Surrogate-model predictions

## 4H-SiC [P63mc], vanadium (V, which isn't a vacancy) on Si's site next to interstitial Ni
ML-predicted HSE06 results
complex binding energy for neutral pair from neutral constituents (energy cost of separating the pair): 0.79 eV